Learned estimates of DFT results:

crystal	symmetry	case	functional	median heat-carrier MFP [nm]
monoclinic FLaSe<sub>2</sub>	C2/m, #12	at 300 kelvin	ML-r²SCAN	11.4
triclinic Cr<sub>2</sub>Ir<sub>3</sub>O<sub>15</sub>V<sub>6</sub>	P-1, #2	at 300 kelvin	ML-r2SCAN+U	96
triclinic AlCa<sub>2</sub>FO<sub>9</sub>Si<sub>2</sub>Ti	P1, #1	at 300 kelvin	ML-r²SCAN	10.8
triclinic Sn<sub>2</sub>O<sub>3</sub> (tin sesquioxide)	P-1, #2	at 300 kelvin	ML-r2SCAN+U	82
tetragonal O<sub>5</sub>SrTi<sub>2</sub>	P4<sub>2</sub>/mnm, #136	at 300 kelvin	ML-r²SCAN	4.7
orthorhombic As<sub>2</sub>Fe<sub>2</sub>O<sub>13</sub>P<sub>2</sub>	C222<sub>1</sub>, #20	at 300 kelvin	ML-r²SCAN	22.3
CaNbSbO6	P-31c	at 300 K	ML-r²SCAN	28.1
triclinic CaHf<sub>2</sub>O<sub>22</sub>V<sub>2</sub>W<sub>4</sub>	P-1, #2	at 300 kelvin	ML-r²SCAN	4.9
trigonal Bi<sub>2</sub>In<sub>4</sub>O<sub>9</sub>	P-3c1, #165	at 300 kelvin	ML-r²SCAN	51
P2SiO4	Fd-3m	at 300 K	ML-r2SCAN+U	19.5
triclinic ordered Ta<sub>0.5</sub>Nb<sub>1.5</sub>O<sub>5</sub>	P-1, #2	at 300 kelvin	ML-r2SCAN+rVV10	23.2
orthorhombic BeO<sub>2</sub>Sr	Pna2<sub>1</sub>, #33	at 300 kelvin	ML-r²SCAN	23.9